Estimates, from a fitted model

The accepted ML-estimated lattice parameter c of Co₃NbBa₃Si₂O₁₄ (space group P321, No. 150) is 6.25 Å.
VCsTe₂O₈ (space group P-3m1, No. 164) (RT): ML-estimated c-axis lattice constant = 1.020 nm